Estimated by a model fitted to DFT

Lu on B's site next to interstitial H in h-BN (P63/mmc) was studied in ML-predicted HSE06, where its pair binding energy (Fermi energy at the conduction band edge, energy released on pairing) equals 0.97 eV. Within ML-predicted HSE06, the Ta_Ga-O_i complex in cubic gallium phosphide is found to have a pair binding energy (Fermi energy at mid-gap, energy released on pairing) of 0.36 eV. Within surrogate HSE06, the O_Si-Sc_Si complex in 4H-silicon carbide (P6_3mc, #186) is found to have a pair binding energy (O_Si′ + Sc_Si′ ⇌ (O_Si-Sc_Si)′′, energy released on pairing) of 0.8 eV. B on Zn's site next to interstitial Li in zincite (ZnO) was studied in estimated HSE06, where its pair binding energy (B_Zn^• + Li_i^• ⇌ (B_Zn-Li_i)^••, energy released on pairing) equals -0.22 eV. The Be_Al-C_Al complex in alpha-alumina was studied in surrogate HSE06, where its pair binding energy (neutral defects, energy released on pairing) equals 4.59 eV. Within estimated HSE06, the Zr_In-Ga_i complex in IGZO (InGaZnO4) (P2/m, #10) (atomically ordered alloy) is found to have a pair binding energy (Zr_In^• + Ga_i^• + 2 e⁻ ⇌ (Zr_In-Ga_i)^×, energy released on pairing) of -0.13 eV. Within ML-estimated HSE06, the Zn_Ge-N_i complex in α-germanium is found to have a pair binding energy (Zn_Ge′′ + N_i^• ⇌ (Zn_Ge-N_i)′, energy released on pairing) of 1.08 eV. The N_O-Fe_i complex in bixbyite yttrium oxide was studied in ML-HSE06, where its pair binding energy (N_O^× + Fe_i^•• ⇌ (N_O-Fe_i)^••, energy released on pairing) equals 1.1 eV. The Be_i-Si_i complex in diamond cubic silicon was studied in estimated HSE06, where its pair binding energy (Be_i^× + Si_i^× ⇌ (Be_i-Si_i)^×, energy released on pairing) equals 2.11 eV. La on Hf's site next to interstitial F in HfZrO4 (Pc) (an ordered alloy) was studied in ML-estimated HSE06, where its pair binding energy (Fermi energy at the conduction band edge, energy released on pairing) equals 0.45 eV. Within ML-HSE06, the F_O-N_i complex in quartz (silica) (P3_221, #154) is found to have a pair binding energy (neutral defects, energy released on pairing) of 5.23 eV. The Na_Mg-Te_O complex in magnesium oxide (MgO) (Fm-3m, #225) was studied in surrogate HSE06, where its pair binding energy (Na_Mg′ + Te_O^• ⇌ (Na_Mg-Te_O)^×, energy released on pairing) equals 0.85 eV.